{"compound": "orthorhombic O₄SnV", "space_group": "Cmmm, orthorhombic", "method": "ML-r2SCAN+U, with HSE06's ε∞", "ε(0)": 49.1}